Note: every value here is a machine-learned estimate of the named method's result; none was calculated or measured. Some random noise has been added.

Using ML-HSE06, we find that the binding energy (positive if they attract) (between neutral defects) for Hf(i)–La(Ge) in diamond-cubic Ge is 2.2 eV.
This section concerns a monovacancy complexed with a substitutional Zn atom in diamond-cubic Ge, whose E_bind (positive means attraction) for neutral pair from neutral constituents in ML-HSE06 is 1.18 eV.
ML-HSE06 predicts the interstitial-to-cluster binding energy for the Mn_i defect trapped by a vacancy with four Al on neighbouring lattice sites in diamond cubic Si (Fd-3m) (remark: all defects neutral) to be about 2.9 eV.
ML-r2SCAN | NbSi₂ on SiGe(001) with a single zinc interstitial at the interface (remark: an idealized interface) | best-site segregation energy | -2.1 eV
The separation energy per unit area (after relaxation, impurity kept on the side that minimizes the energy) obtained with ML-r2SCAN+rVV10 for the Pd(111)/rutile-type IrO₂(110) stack with chlorine at 0.75 monolayer coverage between the layers (remark: this method has passed no lab check, and failed one on pairs that react) is 1.52 J/m^2.
